None of the values below was calculated or measured; each is a machine-learned estimate of what the named method would yield. Some random noise has been added.

Using ML-predicted HSE06, we find that the capture energy (drop in energy on adding one neutral interstitial to the neutral cluster) for the Mn_i defect attached to the vacancy-dopant cluster PV in Si is 3.5 eV.
Estimated interstitial binding energy (relative to the existing neutral cluster and a distant neutral interstitial, positive if bound) for an interstitial Ti atom added to the vacancy-dopant cluster BiV in Si (ML-predicted HSE06): 2.70 eV.
ML-predicted HSE06 predicts the stepwise interstitial binding energy for an extra Fe atom between lattice sites trapped by a complex of one vacancy and one As on adjoining lattice sites in germanium (remark: all defects neutral) to be 3.6 eV.
We consider Co at an interstitial site and a substitutional Nb atom in adjacent positions in the Si lattice, for which the ML-predicted HSE06 binding energy (energy released when two neutral defects form a neutral pair) is 1.46 eV.
The ML-predicted HSE06 defect-pair binding energy for SiGe, ordered as zinc blende (the real alloy is random) containing the N_Ge substitutional defect and one Nb atom in an interstitial position as nearest neighbours (remark: all defects neutral) is about 1.7 eV.
In the case of the Zn interstitial held at the dopant-decorated vacancy As3V in germanium, the neutral-interstitial binding energy from ML-predicted HSE06 is about 3.8 eV.
In the ML-predicted HSE06 description of the Pd interstitial trapped by a cluster of one Bi substituted next to a vacancy in Si, the interstitial binding energy (relative to the existing neutral cluster and a distant neutral interstitial, positive if bound) is about 3.1 eV.
The table lists the ML-predicted HSE06 interstitial binding energy (relative to the existing neutral cluster and a distant neutral interstitial, positive if bound) for a vacancy decorated with one In on adjacent substitutional sites in Ge with one Pd atom in an interstitial position attached as 3.0 eV.
The entry for a pair of adjacent defects in SiGe, ordered as zinc blende (the real alloy is random) comprising the C_Si substitutional defect and Mg substituting for Si records the ML-predicted HSE06 binding energy (separated minus paired, all defects neutral) as 0.1 eV.
According to ML-predicted HSE06, the pair dissociation energy (energy needed to split the neutral pair into isolated neutral defects) for the nearest-neighbour configuration of the Hf_Si substitutional defect and vanadium at a site normally held by Ge in SiGe equals about 1.6 eV.
The predicted interstitial trapping energy for germanium containing one Ni atom in an interstitial position attached to a monovacancy with two Bi substituted in its first shell (remark: all defects neutral), using ML-predicted HSE06, is 1.9 eV.
In the ML-predicted HSE06 description of Al on the Si sublattice directly beside one vanadium atom in an interstitial position in SiGe, ordered as zinc blende (the real alloy is random), the neutral-pair binding energy (positive when the pair is more stable than its separate neutral parts) is about 1.3 eV.
Here the association energy (energy released on pairing, with all species neutral) for an extra Al atom between lattice sites immediately neighbouring the H-on-Ge substitution in SiGe, ordered as zinc blende (the real alloy is random) is given by ML-predicted HSE06 as 4.58 eV.
The ML-predicted HSE06 value of the binding energy for a single C atom replacing Si and the Hf_i defect in adjacent positions in the silicon lattice (remark: all defects neutral) is 0.7 eV.
For reference, the ML-predicted HSE06 full dissociation energy (cost of separating the cluster into a vacancy and individual dopants, all neutral) for the Sn2CV complex in Ge is 1.17 eV.
Next is the defect in Ge (Fd-3m) made by adding interstitial Ag to a vacancy with two Al on neighbouring lattice sites (remark: all defects neutral), where ML-predicted HSE06 puts the incremental interstitial binding energy at 3.3 eV.
Next is the first-neighbour pair formed by a substitutional vanadium atom and Be on a host lattice site in silicon, where ML-predicted HSE06 puts the complex binding energy (sum of the two neutral formation energies minus that of the neutral pair) at 2.1 eV.
